compound, space group, theory, estimated band gap [eV]
CoTe7Se8Cl32, "P1, #1", ML-HSEsol, 1.5
Ce3Hf2P10O35, "P2_12_12_1, #19", ML-HSE06 hybrid DFT, 1.4
Na3Sr2EuSb2As, "Amm2, #38", ML-HSE06 hybrid DFT, 1.2
YBi2O4, "I4_1/acd, #142", ML-HSE06 hybrid DFT, 0.0
Ca2MnRhO6, "P2_1/m, #11", ML-HSE06 hybrid DFT, 0.2
Cu2GaBS4, "I-42m, #121", ML-HSE06 hybrid DFT, 2.3
Cs9MgSc4O13, "C2/c, #15", ML-HSE06 hybrid DFT, 1.3
Sn12Ni13NO3RuSi, "P-1, #2", ML-HSE06 hybrid DFT, 0.0
Zn3Co3Te16F2, "P-1, #2", ML-HSE06 hybrid DFT, 0.2
NaSrBO3, P21/c, ML-G0W0 with spin-orbit coupling, 7.0
Na8Pd4TeSe7, "Pm, #6", ML-HSE06 hybrid DFT, 1.3
Ge2Te5Pb8S5, "P-1, #2", ML-HSE06 hybrid DFT, 0.9
Gd3CuSiS7, "P-1, #2", ML-HSE06 hybrid DFT, 2.7
NaBiSeO4(SO4), "I-4, #82", ML-HSE06 hybrid DFT, 5.0
BiAg2SbS4, P-62c, ML-HSE06 hybrid DFT, 1.1
Gd6ScIn17O36, "R-3, #148", ML-HSE06 hybrid DFT, 3.5
Fr2LiFeH6, P-3m1, ML-HSE06 hybrid DFT, 3.2
Mg3(AsO4)2·8H2O, C2/m, ML-GW (G0W0 from r²SCAN), 8.0
TlBaTaReO6, "F-43m, #216", ML-HSE06 hybrid DFT, 0.3
Ga6GeAs4Se5, "C2, #5", ML-HSE06 hybrid DFT, 1.4
AcCuO4, "Cmc2_1, #36", ML-HSE06 hybrid DFT, 1.8
RbIn3Sb4, C222, ML-HSE06 hybrid DFT, 0.6
Li3SnF7, "Imma, #74", ML-HSE06 hybrid DFT, 7.3
Na2ZnC4, "C2/m, #12", ML-HSE06 hybrid DFT, 2.9
Si4O9(OH), Aem2, ML-HSE06 hybrid DFT, 5.7
Y8GeSi3Se4, "R-3m, #166", ML-HSE06 hybrid DFT, 0.0
BaAuSe3, P21/m, ML-HSE06 hybrid DFT, 0.0
KLu2RbS4, Cmcm, an ML model of an optimally tuned hybrid with spin-orbit coupling, 3.6
KAuCO3, "Ibca, #73", ML-HSE06 hybrid DFT, 3.3
TlCrPb2Br4F4, "C2, #5", ML-HSE06 hybrid DFT, 3.1
Y4CoRuO4, C2/m, ML-HSE06 hybrid DFT, 0.0
GeSi4, I41/a, ML-HSE06 hybrid DFT, 1.1